Surrogate-model predictions

We ran ML-predicted r²SCAN+rVV10 on Ca(001) bonded to MgF2(101) (rutile structure) (remark: this method failed a lab check: a work of adhesion's change between two substrates) and found that its work of separation is 0.64 J/m².

We ran ML-predicted r²SCAN+rVV10 on the tetragonal In(110)/cubic GeTe(100) interface (remark: this method failed a lab check: work of separation) and found that its work of separation is 0.62 J/m².

We ran ML-predicted r²SCAN+rVV10 on the hexagonal Be(0001)/tetragonal MnPd(101) interface and found that its work of separation is 3.21 J/m².

We ran ML-predicted r²SCAN+rVV10 on the cubic Au(100)/rhombohedral ZnTiO3(10-14) interface (remark: this method failed a lab check: work of separation) and found that its work of separation is 0.72 J/m².

When the monoclinic Ta6S(001)/tetragonal Ti3Ge(110) interface is calculated with ML-predicted r²SCAN+rVV10, the work of separation is 4.56 J/m².

When the orthorhombic NiB(111)/hexagonal TaB2(10-12) interface is calculated with ML-predicted r²SCAN+rVV10, the work of separation is 3.59 J/m².

We ran ML-predicted r²SCAN+rVV10 on Pnma IrSi(101) on P42/mnm MnO2(110) (remark: this method failed a lab check: work of separation) and found that its work of separation is 2.11 J/m².

We ran ML-predicted r²SCAN+rVV10 on the cubic TbHg(111)/tetragonal NbGa3(001) interface and found that its work of separation is 2.63 J/m².

We ran ML-predicted r²SCAN+rVV10 on the tetragonal Sn(100)/orthorhombic FeP2(001) interface (remark: this method failed a lab check: work of separation) and found that its work of separation is 1.7 J/m².

We ran ML-predicted r²SCAN+rVV10 on Fm-3m NdSb(100) on P42/mnm MgTa2O6(100) (remark: this method failed a lab check: work of separation) and found that its work of separation is 1.15 J/m².

When the cubic TmIn3(110)/tetragonal In(101) interface is calculated with ML-predicted r²SCAN+rVV10, the work of separation is 1.44 J/m².

When the cubic TiRe(100)/tetragonal FePt(101) interface is calculated with ML-predicted r²SCAN+rVV10, the work of separation is 4.37 J/m².

When the rhombohedral NaN3(01-12)/orthorhombic SiS2(110) interface is calculated with ML-predicted r²SCAN+rVV10, the work of separation is 0.2 J/m².

We ran ML-predicted r²SCAN+rVV10 on the cubic LaPd3(100)/rhombohedral CuCrO2(1-102) interface (remark: this method failed a lab check: work of separation) and found that its work of separation is 1.83 J/m².

When Fm-3m SnTe(100) on I-4 ZnIn2Te4(100) is calculated with ML-predicted r²SCAN+rVV10, the work of separation is 0.4 J/m².

We ran ML-predicted r²SCAN+rVV10 on P41212 TeO2(100) on R-3c Cr2O3(10-11) and found that its work of separation is 0.76 J/m².